Predictions of a model fitted to DFT for known or invented materials

Ca2Zn3SnSi4 (space group P-4m2, no. 115) / ML-r²SCAN / reflectance (650 nm) 54.3 %
Zr3Pb2B4 (space group P-6m2, no. 187) / ML-r²SCAN / plasmonic quality −ε1/ε2 at 633 nm 0.05